Estimates from a network trained on simulations for materials that may not exist (not first-principles results).

We ran ML-r2SCAN with hybrid band edges on the NdO₁.₀₉N₀.₂₇/ML molybdenum diselenide interface (remark: a learned potential made the glass; this method failed a lab check; 4f levels left out) and found that its electron barrier is 2.3 eV.

We ran ML-r2SCAN with hybrid band edges on the P₀.₆Hf₀.₄O₂.₃/InGaAs₂ interface (remark: a learned potential made the glass; this method failed a lab check) and found that its electron barrier is 4.3 eV.